{"compound": "Cu(001)/MoC(10−11) interface", "method": "ML-r2SCAN+rVV10", "remark": "this method failed a lab check", "work of separation [J/m²]": 3.28}
{"compound": "MgZn2Te3", "space_group": "Cmc21", "method": "ML-HSE06", "estimated band gap [eV]": 2.67}
{"compound": "In₀.₂₅Ga₀.₇₅As₀.₈₇₅Sb₀.₁₂₅/In₀.₈₁₂₅Al₀.₁₈₇₅As₀.₅Sb₀.₅ heterostructure on InP(001)", "method": "ML-HSE06 + spin-orbit coupling", "remark": "this method failed a lab check", "hole barrier from the first layer into the second [eV]": -0.38}
{"compound": "rhombohedral BaMgPtAg", "space_group": "R3m", "system": "(10-17) slab", "method": "ML-r2SCAN", "surface energy [J/m2]": 0.67}
{"compound": "orthorhombic La₂YGaO₆", "space_group": "Cmc2₁", "method": "ML-HSE06", "electronic permittivity": 3.74}
{"compound": "KSb₀.₇₅Nb₀.₂₅O₃/KSb₀.₅Ta₀.₅O₃ heterostructure on LaScO₃(001)", "method": "an ML model of a dielectric-dependent hybrid + spin-orbit coupling", "remark": "this method failed a lab check", "hole barrier from the first layer into the second [eV]": 0.12}
{"compound": "SmS", "space_group": "Fm-3m", "system": "(221) surface", "method": "ML-r2SCAN", "work function [eV]": 2.39}
{"compound": "orthorhombic bismuth metaphosphate", "space_group": "C222₁", "method": "ML-r2SCAN", "mean electron mass [m_e]": 1.92}